Pd(001) in contact with ZnTiO3(10−14) (ilmenite structure) by ML-r²SCAN+rVV10 with HSE06 band edges → φBn 1.86 eV
Ag(001) in contact with LaPO4(001) (monazite structure) by ML-r²SCAN+rVV10 with HSE06 band edges → φBn 3.07 eV